Please note that all values here are machine-learned estimates of the indicated method's results, not actual calculations or measurements. Some random noise has been added.

Next is an interstitial C atom added to a vacancy with three As on neighbouring lattice sites in germanium, where ML-predicted HSE06 puts the capture energy (drop in energy on adding one neutral interstitial to the neutral cluster) at 2.0 eV.
The binding energy (cost of moving the two defects far apart, all species neutral) for the nearest-neighbour configuration of Cd at a site normally held by Ge and an interstitial B atom in Ge (Fd-3m), according to ML-predicted HSE06, is 1.3 eV.
When one Sn atom in place of a host Ge atom and one Cd atom in place of a host Si atom on neighbouring sites in SiGe is treated with ML-predicted HSE06, the neutral binding energy (referenced to the two isolated neutral defects, positive if pairing is favoured) is about 0.1 eV.
Result for the vacancy-centred Ge2PV cluster in silicon, ML-predicted HSE06 level, overall cluster binding energy (all species neutral, positive when more stable than the fully separated parts): 2.5 eV.
The ML-predicted HSE06 prediction for the neutral-pair binding energy (positive when the pair is more stable than its separate neutral parts) of Ni at an interstitial site immediately neighbouring Au at an interstitial site in silicon is 0.75 eV.
